Learned estimates of DFT results (not first-principles results)

Within ML-DFT-r2SCAN, Ru$_4$NiAl (space group No. 15) is found to have an E$_f$ of -0.09 eV/atom.

ScTi$_2$N (space group No. 164) was studied in ML-DFT-r2SCAN, where its E$_f$ equals -1.05 eV/atom.

Y$_8$Zr$_{12}$V$_3$B$_{21}$ (space group No. 24) was studied in ML-DFT-r2SCAN, where its E$_f$ equals -0.64 eV/atom.

LaIn$_2$S$_2$ (space group No. 166) was studied in ML-DFT-r2SCAN, where its E$_f$ equals -1.25 eV/atom.

Within ML-DFT-r2SCAN, La$_2$ZrO$_5$ (space group No. 166) is found to have an E$_f$ of -3.70 eV/atom.

Within ML-r2SCAN+U, NiRe$_2$O$_8$ (space group No. 115) is found to have an E$_f$ of -1.63 eV/atom.

Within ML-DFT-r2SCAN, Hf$_3$MgC (space group No. 63) is found to have an E$_f$ of -0.41 eV/atom.

Within ML-DFT-r2SCAN, MnCuPo2 (space group P4/nmm) is found to have an E$_f$ of -0.11 eV/atom.

Within ML-DFT-r2SCAN, Cr$_5$Pt$_3$ (space group No. 65) is found to have an E$_f$ of -0.29 eV/atom.

FrRbGdScS$_4$ (space group No. 15) was studied in ML-r2SCAN+rVV10, where its E$_f$ equals -2.03 eV/atom.

Sr$_3$CaMg$_3$Ga$_2$Hg (space group No. 6) was studied in ML-DFT-r2SCAN, where its E$_f$ equals -0.35 eV/atom.

KPtHfF7 (space group I-43m) was studied in ML-DFT-r2SCAN, where its E$_f$ equals -3.01 eV/atom.

ScCo$_4$P$_2$ (space group No. 136) was studied in ML-DFT-r2SCAN, where its E$_f$ equals -0.68 eV/atom.

Within ML-DFT-r2SCAN, Al2WO6 (space group Pbcn) is found to have an E$_f$ of -2.85 eV/atom.

Mg$_{14}$ZrAl$_3$VAg$_4$ (space group No. 139) was studied in ML-DFT-r2SCAN, where its E$_f$ equals -0.07 eV/atom.

Within ML-DFT-r2SCAN, Sc2TaRh4Au (space group C2/m) is found to have an E$_f$ of -0.77 eV/atom.